Surrogate-model predictions

Formula & Theory & Remark & Result \\
\hline
Pm$\bar{3}$m SrZrO$_{3}$ (110) grown on P4$_{2}$/mnm Bi$_{2}$MgO$_{6}$ (110) & estimated r2SCAN+rVV10 & - & work of separation (WoS) 1.79 J/m² \\
Fm$\bar{3}$m K$_{2}$SiF$_{6}$ (111) grown on Pnma LaBO$_{3}$ (011) & estimated r2SCAN+rVV10 & - & work of separation (WoS) 0.68 J/m² \\
P-31c Ti3O(0001) on R-3c Ni3C(01-12) & estimated r2SCAN+rVV10 & - & work of separation (WoS) 5.29 J/m² \\
P-3m1 Co2AlSi2(11-20) on Pbcn AlTaO4(010) & estimated r2SCAN+rVV10 & this method failed a lab check: work of separation & work of separation (WoS) 1.28 J/m² \\
P6/mmm HfB$_{2}$ (10$\bar{1}$1) grown on P6$_{3}$/mmc Pr (0001) & estimated r2SCAN+rVV10 & - & work of separation (WoS) 2.84 J/m² \\
Fd-3m ZnAl2O4(110) on Fm-3m PbTe(110) & estimated r2SCAN+rVV10 & - & work of separation (WoS) 0.67 J/m² \\
CuAu(101) on YTaO4(010) (M′-fergusonite structure) & estimated r2SCAN+rVV10 & this method failed a lab check: a work of adhesion's change between two substrates & interfacial cleavage energy 0.69 J/m² \\
Fm$\bar{3}$m Pt (111) grown on P$\bar{4}$m2 InGaP$_{2}$ (112) [zincblende (110)] & estimated r2SCAN+rVV10 & this method failed a lab check: work of separation & work of separation (WoS) 2.86 J/m² \\
Fm$\bar{3}$m PrH$_{2}$ (111) grown on P$\bar{3}$m1 CaMg$_{2}$Bi$_{2}$ (0001) & estimated r2SCAN+rVV10 & this method failed a lab check: work of separation & work of separation (WoS) 0.87 J/m² \\
P4/nmm InBi (001) grown on Cmcm NiB (111) & estimated r2SCAN+rVV10 & - & work of separation (WoS) 0.8 J/m² \\
P42/mnm RuO2(100) on C2/m NbAs2(20-1) & estimated r2SCAN+rVV10 & - & work of separation (WoS) 1.55 J/m² \\
Pm$\bar{3}$m PdCu$_{3}$ (110) grown on Pm$\bar{3}$n Nb$_{3}$Pt (110) & estimated r2SCAN+rVV10 & - & work of separation (WoS) 4.71 J/m² \\